Surrogate-model predictions for materials that may not exist.

C16H26V2N4O12 (space group P-1) by ML-r2SCAN+rVV10 shifted to the HSE06 gap → refractive index n (λ = 589 nm) 1.80